ML-DFT-r2SCAN gives Pu<sub>4</sub>Th<sub>6</sub>Pa<sub>3</sub>Ti<sub>2</sub>NbN<sub>24</sub> in P1, #1 a cohesive energy of 6.62 eV/atom.

ML-r2SCAN+rVV10 predicts that ZrGdO4 in C2/m has a cohesive energy of 7.07 eV/atom.

ML-r2SCAN+rVV10 predicts that Cu2InGaBr6 in P21/m has a cohesive energy of 2.94 eV/atom.

ML-DFT-r2SCAN gives Ac2Mn2O3S2 in I4/mmm a cohesive energy of 5.70 eV/atom.

ML-r2SCAN+rVV10 gives Cs5BiMoO3 in Cmc21 a cohesive energy of 3.45 eV/atom.

ML-r2SCAN+rVV10 gives K<sub>2</sub>LiMgCl<sub>5</sub> in Cmc2<sub>1</sub>, #36 a cohesive energy of 3.55 eV/atom.

ML-DFT-r2SCAN predicts that Al<sub>3</sub>FeCo<sub>2</sub>Si<sub>5</sub> in Immm, #71 has a cohesive energy of 4.67 eV/atom.

ML-DFT-r2SCAN predicts that KTiO<sub>2</sub>N<sub>6</sub> in P2<sub>1</sub>/c, #14 has a cohesive energy of 4.73 eV/atom.

ML-r2SCAN+rVV10 predicts that SSi<sub>4</sub>Se<sub>8</sub> in P-4, #81 has a cohesive energy of 3.82 eV/atom.

ML-r2SCAN+rVV10 predicts that HgTe<sub>3</sub> in R-3m, #166 has a cohesive energy of 2.06 eV/atom.

ML-DFT-r2SCAN gives LaMgNiSi<sub>2</sub> in I-4m2, #119 a cohesive energy of 4.53 eV/atom.

ML-DFT-r2SCAN gives Rh<sub>4</sub>Pt<sub>3</sub>Sn in C2/m, #12 a cohesive energy of 5.40 eV/atom.

ML-DFT-r2SCAN gives Sc<sub>12</sub>Te<sub>5</sub>P<sub>5</sub>SeS in C2/m, #12 a cohesive energy of 5.09 eV/atom.

ML-DFT-r2SCAN gives Mg<sub>3</sub>Al<sub>2</sub>Ag<sub>9</sub>Pd<sub>2</sub> in C2, #5 a cohesive energy of 3.10 eV/atom.

ML-DFT-r2SCAN gives K<sub>7</sub>Zr<sub>16</sub>SiSe<sub>8</sub> in P-1, #2 a cohesive energy of 4.62 eV/atom.

ML-r2SCAN+rVV10 gives LiCaN in P4/nmm a cohesive energy of 3.69 eV/atom.

ML-DFT-r2SCAN predicts that Cu<sub>2</sub>Au<sub>9</sub>Be in Cmcm, #63 has a cohesive energy of 3.56 eV/atom.

ML-DFT-r2SCAN predicts that Y2Mn2Cu in C2/c has a cohesive energy of 3.76 eV/atom.

ML-DFT-r2SCAN predicts that Ba<sub>3</sub>Zn<sub>2</sub>Bi<sub>2</sub>P<sub>2</sub>O<sub>5</sub> in P2<sub>1</sub>/c, #14 has a cohesive energy of 4.28 eV/atom.

ML-DFT-r2SCAN predicts that GeAlZn<sub>2</sub> in R-3m, #166 has a cohesive energy of 2.45 eV/atom.

ML-DFT-r2SCAN gives InZr<sub>2</sub>SiN<sub>5</sub> in Pbcn, #60 a cohesive energy of 5.95 eV/atom.

ML-DFT-r2SCAN predicts that Hf<sub>5</sub>ZrCo<sub>6</sub> in Immm, #71 has a cohesive energy of 5.93 eV/atom.

ML-DFT-r2SCAN gives MgTiPB2N2 in P-6m2 a cohesive energy of 5.66 eV/atom.

ML-DFT-r2SCAN predicts that La6Y2AlB2Au4 in Amm2 has a cohesive energy of 4.69 eV/atom.

ML-DFT-r2SCAN predicts that Ra3SrZr2Re2O12 in Pn-3m has a cohesive energy of 6.30 eV/atom.

ML-DFT-r2SCAN predicts that V<sub>4</sub>ZnAsC<sub>2</sub> in P-6m2, #187 has a cohesive energy of 5.33 eV/atom.

ML-DFT-r2SCAN gives ZrAl<sub>4</sub>In<sub>2</sub>Pt<sub>2</sub>N in Cm, #8 a cohesive energy of 4.93 eV/atom.

ML-DFT-r2SCAN predicts that Cs<sub>2</sub>CoB<sub>2</sub> in P4/mbm, #127 has a cohesive energy of 3.53 eV/atom.

ML-DFT-r2SCAN predicts that Li<sub>12</sub>Ca<sub>3</sub>Si<sub>4</sub> in Cmcm, #63 has a cohesive energy of 2.59 eV/atom.

ML-DFT-r2SCAN predicts that KH2F3 in C2/c has a cohesive energy of 3.60 eV/atom.

ML-DFT-r2SCAN gives Si4Ni2AgPd in P212121 a cohesive energy of 4.57 eV/atom.

ML-DFT-r2SCAN gives Ca<sub>2</sub>Pt<sub>3</sub>ZnGe<sub>4</sub> in P-4m2, #115 a cohesive energy of 4.56 eV/atom.